Estimated by a model fitted to DFT

SiC (F-43m), Y migration by the vacancy mechanism, 3C, on Si's site, paired with a vacancy of Si, charge +3 / ML-estimated HSE06 / migration barrier: 5.82 eV